Properties predicted by machine learning.

Calculations on amorphous In0.8P0.2O1.7 on GaN with ML-r2SCAN with hybrid band edges (remark: a learned potential made the glass; this method failed a lab check) yield a conduction band offset (In0.8P0.2O1.7 relative to GaN) of -0.73 eV.